Surrogate-model predictions

* orthorhombic InGaN2(110) [wurtzite (10-10)]/cubic NaCl(100) interface: ML-predicted r2SCAN+rVV10 ideal work of separation 0.6 J/m2
* P-6m2 WC(11-20) on P63/mmc Sm(0001): ML-predicted r2SCAN+rVV10 ideal work of separation 3.6 J/m2
* cubic AlAs(100)/orthorhombic PdS2(001) interface: ML-predicted r2SCAN+rVV10 ideal work of separation 0.6 J/m2
* orthorhombic TiSi(001)/orthorhombic AlGaN2(100) [wurtzite (11-20)] interface: ML-predicted r2SCAN+rVV10 (remark: this method failed a lab check: work of separation) ideal work of separation 1.7 J/m2
* rhombohedral NiS(11-20)/hexagonal PbI2(0001) interface: ML-predicted r2SCAN+rVV10 (remark: this method failed a lab check: work of separation) ideal work of separation 0.3 J/m2
* C2/m TiO(20-1) on P4/nmm PaAs2(001): ML-predicted r2SCAN+rVV10 ideal work of separation 1.7 J/m2
* cubic TbHg(100)/trigonal MgCl2(0001) interface: ML-predicted r2SCAN+rVV10 (remark: this method failed a lab check: work of separation) ideal work of separation 0.4 J/m2
* hexagonal AlB2(10-11)/cubic KBr(110) interface: ML-predicted r2SCAN+rVV10 (remark: this method failed a lab check: work of separation) ideal work of separation 0.3 J/m2
* rock-salt HoS(100)/orthorhombic YGe3(010) interface: ML-predicted r2SCAN+rVV10 ideal work of separation 2.3 J/m2
* Sr(111) bonded to Nb2C(01−12) (anti-CdI2 type): ML-predicted r2SCAN+rVV10 (remark: this method has passed no lab check, and failed one on pairs that react) ideal work of separation 1.8 J/m2
* Fm-3m Au(111) on P63/mmc Zr3Al3C5(0001): ML-predicted r2SCAN+rVV10 ideal work of separation 3 J/m2
* I4/mmm WSi2(110) on P63/mmc Nb2GaC(0001): ML-predicted r2SCAN+rVV10 ideal work of separation 5 J/m2
* MoSi2-type TaNi2(001)/tetragonal Sr3Ti2O7(001) interface: ML-predicted r2SCAN+rVV10 (remark: this method failed a lab check: work of separation) ideal work of separation 1.3 J/m2
* cubic LaH2(111)/trigonal Zr5Te6(10-10) interface: ML-predicted r2SCAN+rVV10 ideal work of separation 1.5 J/m2
* Rh(111) bonded to Pd-terminated PdCoO2(0001) (delafossite type): ML-predicted r2SCAN+rVV10 (remark: this method has passed no lab check, and failed one on pairs that react) ideal work of separation 4.7 J/m2
* fcc Ag(111)/tetragonal Nb4O5(100) interface: ML-predicted r2SCAN+rVV10 ideal work of separation 2.2 J/m2